A fitted model's guesses for real and hypothetical materials (not first-principles results).

1. a-Si0.449C0.551:H (31 at.% H, mass density 2.298 g cm⁻³): ML-r2SCAN+rVV10 (remark: a learned potential made the glass) Young's modulus 177 GPa